Formula	Symmetry	Case	Method	Remark	Result
SeO3	Pnma	-	ML-DFT-r2SCAN	-	compression modulus 38.1 GPa
Ag₂BeGeS₄	I4̄, no. 82	Cr at the Ge position, in the growth that favours it most	ML-r2SCAN with HSE06 band edges	further charges may be stable	midgap formation energy 1.09 eV
1L PtTe₂ in contact with ZrSiSe	-	-	ML-r2SCAN+rVV10	-	unrelaxed interfacial cleavage energy 0.32 J/m2
Fm-3m Ag(100) on P21/c Ba3As14(001)	-	-	ML-r2SCAN+rVV10 with HSE06 band edges	this method failed a lab check	electron barrier height 0.62 eV
K₄MnFeP₄O₁₅	P1̄, no. 2	-	ML-r2SCAN+U	-	enthalpy of formation -2.48 eV per atom
RbGdS₂	R3̄m, no. 166	-	ML-r2SCAN+rVV10 and HSE06	-	high-frequency dielectric constant 4.44
junction between β-(Al₀.₃₇₅Ga₀.₆₂₅)₂O₃ and β-(Al₀.₇₅Ga₀.₂₅)₂O₃ grown on β-Ga₂O₃(010)	-	-	an ML model of a dielectric-dependent hybrid + spin-orbit coupling	this method failed a lab check	ΔE_c (β-Al₁.₅Ga₀.₅O₃ relative to β-Al₀.₇₅Ga₁.₂₅O₃) 0.69 eV
LiRhSiO₄(0 0 1)	Pnma, no. 62	-	ML-DFT-r2SCAN	-	surface energy per unit area 1.52 J/m2